Surrogate-model predictions

Q: What does estimated r2SCAN give for interstitially diffusing W, q = +3 in ZnSe (zinc-blende)?
A: The rate-limiting migration barrier is 1.14 eV.